# Properties predicted by machine learning for real and hypothetical materials

Compound  Space group  Functional  Log moment slope with log volume
Ba6IrCu2  Pnnm  ML-r²SCAN  -0.35
hexagonal Gd₅Ga₃  P6₃/mcm, No. 193  ML-r²SCAN  0.13